These notes report only estimates from a machine-learned model of what the named methods would give, not calculations or measurements. Some random noise has been added.

Question: For substitutional N on the Si site at the interface of Si(111) with an overlayer of Pd5B2 (remark: an idealized interface), what is the dopant segregation energy (best interface site relative to the semiconductor interior, negative if the interface is preferred) in surrogate r2SCAN? Answer: -1.7 eV.
What does surrogate HSE06 give for the pairing energy (isolated neutral defects minus neutral pair, positive if bound) of the S_i defect and the Br-on-Ge substitution on neighbouring sites in SiGe, ordered as zinc blende (the real alloy is random)? 2.8 eV.
If surrogate r2SCAN is used for the Al-on-Si substitution at the plane of contact between W and Si(110) (remark: an idealized interface), the resulting solute segregation energy (energy with the dopant at its preferred interface site less that with it in the semiconductor) is -1.11 eV.
System: Pb(001) on anti-rutile-type Ti2N(111) with a sheet density of 1.0e15 O atoms per cm² where the two meet (remark: not checked against measurements); functional: surrogate r2SCAN; relaxed separation energy per unit area: 0.29 J/m².
Q: What is the surrogate HSE06 defect binding energy (pair and separate parts all uncharged, positive means bound) for a pair of adjacent defects in hexagonal La2O3 comprising Ti on the La sublattice and the Cu_i defect? A: about 1.1 eV.
Q: What is the surrogate HSE06 defect binding energy (pair and separate parts all uncharged, positive means bound) for the nearest-neighbour configuration of substitutional F on the As site and the Co interstitial in BAs (F-43m)? A: about 2.44 eV.
For Mo(110) bonded to Ru-ended RuSi(111) (caesium chloride structure) with O at a coverage of 0.62 ML in between (remark: this method has passed no lab check, and failed one on pairs that react), surrogate r2SCAN+rVV10 gives the relaxed film-substrate work of separation as 1.9 J/m2.
Note on Sb(0001) bonded to ZnO(10-10) (wurtzite structure) with Ti at a coverage of 2.33 ML in between (remark: not checked against measurements): work of adhesion (energy per area to part the interface into relaxed surfaces, leaving the impurity where the energy is lower) with surrogate r2SCAN is 1.9 J/m2.
With the surrogate r2SCAN+rVV10 functional, the relaxed separation energy per unit area for the Cd(0001)-on-V-ended aluminium diboride-type VB2(0001) interface carrying a sheet density of 5.6e14 Zr atoms per cm² (remark: this method has passed no lab check, and failed one on pairs that react) works out to 2.5 J/m2.
Result for the CoAl(110)/LiAlO2(100) (γ-LiAlO2 structure) stack with 10.4 atoms/nm² of B between the layers (remark: not checked against measurements), surrogate r2SCAN level, interfacial work of separation: 0.16 J/m².
[surrogate r2SCAN] The work of separation (relaxed separated slabs minus the joined interface, per unit area, with the impurity on its preferred side) for the Ti(0001)/niobium monoxide-type NbO(110) interface after the addition of 1.4e15 atoms/cm² of F (remark: not checked against measurements) is 0.7 J/m2.
Question: For the Cr interstitial where ScGe (CrB type) meets Si(110) (remark: an idealized interface), what is the interface segregation energy in surrogate r2SCAN? Answer: -1.85 eV.
We report the surrogate HSE06 binding energy (separated minus paired, all defects neutral) for Si on the Te sublattice and a single Mo interstitial in adjacent positions in the CdTe (F-43m) lattice as 3.0 eV.
For the WSi2/Si(001) interface with substitutional Ga (remark: an idealized interface), the interface segregation energy (lowest-energy interface site minus semiconductor bulk site) expected from surrogate r2SCAN is -0.7 eV.
